Estimated by a model fitted to DFT

With estimated r2SCAN+rVV10, we obtain for P4/nmm CuMnAs(100) grown on R-3 scandium chloride (0001) (remark: this method failed a lab check: work of separation) a W_sep of 0.32 J/m².
With estimated r2SCAN+rVV10, we obtain for Fm-3m triiron aluminide (100) grown on P63mc indium nitride (10-10) (remark: this method failed a lab check: work of separation) a W_sep of 2.55 J/m².
With estimated r2SCAN+rVV10, we obtain for Si-ended lanthanum oxyorthosilicate (010) covered by aluminum(111) (remark: this method failed a lab check: a work of adhesion's change between two substrates) a W_sep of 1.04 J/m².
Calculations on Pnma antimony selenide (100) grown on R-3m sodium yttrium sulfide (10-14) with estimated r2SCAN+rVV10 yield a W_sep of 0.33 J/m².
With estimated r2SCAN+rVV10, we obtain for P42/mnm MgH2(101) on F-43m BP(110) a W_sep of 2.22 J/m².
Calculations on Fm-3m YH2(110) on I-42d CuGaS2(110) with estimated r2SCAN+rVV10 (remark: this method failed a lab check: work of separation) yield a W_sep of 1.8 J/m².
With estimated r2SCAN+rVV10, we obtain for Pm-3n trimolybdenum silicide (110) grown on Pmc21 ScAlN2(110) [wurtzite (10-10)] (remark: this method failed a lab check: work of separation) a W_sep of 2.92 J/m².
Calculations on Pna21 cadmium diphosphide (100) grown on Pnma calcium titanate (010) with estimated r2SCAN+rVV10 yield a W_sep of 0.81 J/m².
Calculations on Pm-3m Ni3Ge(111) grown on Pm-3m PdCu3(111) with estimated r2SCAN+rVV10 yield a W_sep of 3.93 J/m².
With estimated r2SCAN+rVV10, we obtain for Hf(0001) on PtCoO2(01−12) (delafossite structure) (remark: this method has passed no lab check, and failed one on pairs that react) a W_sep of 4.46 J/m².
Calculations on I4/mcm cobalt distannide (101) grown on P4/mmm CoPt(100) with estimated r2SCAN+rVV10 yield a W_sep of 3.02 J/m².
With estimated r2SCAN+rVV10, we obtain for P213 rhodium silicide (110) grown on R-3 Y6WO12(01-12) (remark: this method failed a lab check: work of separation) a W_sep of 1.9 J/m².
Calculations on Pm-3n Nb3Te(110) grown on Fd-3m yttrium dititanate (110) with estimated r2SCAN+rVV10 (remark: this method failed a lab check: work of separation) yield a W_sep of 1.67 J/m².
With estimated r2SCAN+rVV10, we obtain for Pnma dinickel germanide (101) grown on I4/mcm titanium diantimonide (110) a W_sep of 2.48 J/m².
Calculations on P63/mmc titanium(10-11) grown on Pnma iron monoboride (210) with estimated r2SCAN+rVV10 yield a W_sep of 4.39 J/m².
With estimated r2SCAN+rVV10, we obtain for I4/mmm Ca4As2O(101) grown on Fm-3m potassium oxide (111) a W_sep of 0.95 J/m².
With estimated r2SCAN+rVV10, we obtain for P63/mcm pentatitanium trisilicide (10-10) grown on Pm-3m ErMg(110) a W_sep of 2.98 J/m².
Calculations on Pm-3m HfIr3(100) grown on F-43m zinc selenide (100) with estimated r2SCAN+rVV10 (remark: this method failed a lab check: work of separation) yield a W_sep of 2.94 J/m².
With estimated r2SCAN+rVV10, we obtain for I41md NbAs(001) on P212121 BaSiO3(001) (remark: this method failed a lab check: work of separation) a W_sep of 0.97 J/m².
With estimated r2SCAN+rVV10, we obtain for Pm-3m LaMg(111) on P63/mmc V2GaC(0001) a W_sep of 2.82 J/m².
With estimated r2SCAN+rVV10, we obtain for P-3m1 dititanium oxide (0001) grown on P-3m1 AgScSe2(10-10) (remark: this method failed a lab check: work of separation) a W_sep of 2.74 J/m².
With estimated r2SCAN+rVV10, we obtain for Pm-3m YPd3(111) grown on Pnma strontium carbonate (001) (remark: this method failed a lab check: work of separation) a W_sep of 1.17 J/m².
With estimated r2SCAN+rVV10, we obtain for R-3m HgIn(10-14) grown on Fm-3m yttrium monoselenide (100) a W_sep of 1.16 J/m².
With estimated r2SCAN+rVV10, we obtain for Fm-3m YH2(111) on I4/mmm TiGa3(001) a W_sep of 1.9 J/m².